Surrogate-model predictions

Q: What does estimated r2SCAN+rVV10 give for hexagonal Pm(0001) with a hexagonal Mg(0001) overlayer?
A: The work of separation per unit area is 1.6 J m⁻².

Task: estimate the estimated r2SCAN+rVV10 result for cubic CoSi(111) with a cubic VH$_{2}$(111) overlayer.
Answer: work of separation per unit area 3.4 J m⁻²